Machine-learning estimates, not calculations

Q: What does estimated r2SCAN+rVV10 give for the β-Co (100)/cubic RuTe<sub>2</sub> (100) interface (remark: this method failed a lab check: work of separation)?
A: The ideal work of separation (W<sub>sep</sub>) is 1.73 J/m².

Q: What does estimated r2SCAN+rVV10 give for the α-Ga (111)/cubic Ir (111) interface?
A: The ideal work of separation (W<sub>sep</sub>) is 3.8 J/m².